Estimated by a model fitted to DFT

compound & theory & remark & work of separation [J/m²] \\
\hline
Zr$_{3}$O(0001) with an YZn(110) overlayer & ML-estimated r2SCAN+rVV10 & - & 2.88 \\
rhombohedral Al$_{2}$O$_{3}$(0001) with a Zn(10$\bar{1}$0) overlayer & ML-estimated r2SCAN+rVV10 & this method failed a lab check: work of separation & 0.93 \\
CaZn$_{2}$As$_{2}$(0001) with a TmIn$_{3}$(111) overlayer & ML-estimated r2SCAN+rVV10 & this method failed a lab check: work of separation & 1.14 \\
Pt$_{3}$Sn(111) in contact with tetragonal zirconia-structured HfO$_{2}$(101) & ML-estimated r2SCAN+rVV10 & this method failed a lab check: a work of adhesion's change between two substrates & 0.94 \\
ScPt(111) with an YB$_{12}$(111) overlayer & ML-estimated r2SCAN+rVV10 & - & 4.13 \\
RbMnF$_{3}$(100) with an Al(100) overlayer & ML-estimated r2SCAN+rVV10 & this method failed a lab check: work of separation & 0.88 \\
R-3c Ga2O3(01-12) on Pmc21 AlGaN2(100) [wurtzite (11-20)] & ML-estimated r2SCAN+rVV10 & - & 3.64 \\
P4/mmm MnIr(101) on P-31m Ta2N(11-2-1) & ML-estimated r2SCAN+rVV10 & - & 4.24 \\
Zr$_{3}$O(10$\bar{1}$1) with a CuAl(001) overlayer & ML-estimated r2SCAN+rVV10 & - & 3.22 \\
SrS(100) with a Na$_{3}$As(0001) overlayer & ML-estimated r2SCAN+rVV10 & - & 0.5 \\
CoAl(110) with a Ni$_{2}$Ge(100) overlayer & ML-estimated r2SCAN+rVV10 & - & 3.34 \\
hexagonal GaN(11$\bar{2}$0) with a Ta(110) overlayer & ML-estimated r2SCAN+rVV10 & this method failed a lab check: work of separation & 3.22 \\
ScNiSb(110) with a Cu(111) overlayer & ML-estimated r2SCAN+rVV10 & this method failed a lab check: work of separation & 2.46 \\
Rh(100) with a Ta(100) overlayer & ML-estimated r2SCAN+rVV10 & - & 5.58 \\
P63/mmc Nb2GaC(10-10) on Aem2 Ta3S2(010) & ML-estimated r2SCAN+rVV10 & - & 1.2 \\
P-43m Cu3TaS4(110) on Fd-3m La2Hf2O7(110) & ML-estimated r2SCAN+rVV10 & - & 0.75 \\
Mg(0001) in contact with MoSi$_{2}$(110) & ML-estimated r2SCAN+rVV10 & this method has passed no lab check, and failed one on pairs that react & 1.96 \\
P63/mmc Hf2S(0001) on P3121 BeF2(10-10) & ML-estimated r2SCAN+rVV10 & this method failed a lab check: work of separation & 1.3 \\
YSi(010) with a MgPd(110) overlayer & ML-estimated r2SCAN+rVV10 & - & 2.09 \\
P63/mmc Ru(10-10) on F-43m HfPdSn(100) & ML-estimated r2SCAN+rVV10 & this method failed a lab check: work of separation & 4.19 \\
Pm-3m VRh3(110) on I4/mcm Ir3Si(101) & ML-estimated r2SCAN+rVV10 & - & 4.96 \\
I41/amd YSi2(101) on Pm-3m NbIr3(100) & ML-estimated r2SCAN+rVV10 & - & 5.01 \\
P63/mmc Ti2AlC(0001) on Pnma Ir2Si(001) & ML-estimated r2SCAN+rVV10 & - & 5.37 \\
Co$_{2}$MnAl(110) with a Ti$_{5}$Se$_{4}$(110) overlayer & ML-estimated r2SCAN+rVV10 & - & 1.81 \\
tetragonal HfO$_{2}$(001) with a Ca$_{2}$PI(0001) overlayer & ML-estimated r2SCAN+rVV10 & - & 0.19 \\
P6/mmm ThNi2(10-11) on C2/m Ni3Sn4(001) & ML-estimated r2SCAN+rVV10 & - & 2.53 \\
LaBO$_{3}$(011) with a trigonal GeO$_{2}$(10$\bar{1}$0) overlayer & ML-estimated r2SCAN+rVV10 & - & 1.84 \\
Na(110) on BaF2(110) (fluorite structure) & ML-estimated r2SCAN+rVV10 & this method failed a lab check: a work of adhesion's change between two substrates & 0.37 \\
Co$_{2}$B(110) with a PtGe$_{2}$(010) overlayer & ML-estimated r2SCAN+rVV10 & - & 3.48 \\
cubic CuI(110) with a SiO$_{2}$(110) [I$\bar{4}$2d] overlayer & ML-estimated r2SCAN+rVV10 & - & 0.65 \\
Ni$_{3}$C(01$\bar{1}$2) with an YbPd(110) overlayer & ML-estimated r2SCAN+rVV10 & - & 3.11 \\
NbSi$_{2}$(10$\bar{1}$0) with a Ti$_{3}$AlN(110) overlayer & ML-estimated r2SCAN+rVV10 & - & 4.33 \\